ML-r2SCAN+U+rVV10 gives Sr8Ca8V15SnO48 (P-1) a G of 96 GPa.

ML-DFT (r2SCAN) predicts that hexagonal AlTi₆Ge (P6̄m2) has a predicted E_gap of 0.00 eV.

ML-r2SCAN with hybrid band edges predicts that the Sn₂Ta₂O₉/SiGe₃ heterojunction (remark: a learned potential made the glass; this method failed a lab check) has a conduction band lineup (Sn₂Ta₂O₉ measured from SiGe₃) of 0.62 eV.

ML-DFT (r2SCAN) gives monoclinic AgYSe₂ (Cm) (remark: without LO-TO splitting) a top zone-centre optical mode of 199 cm^-1.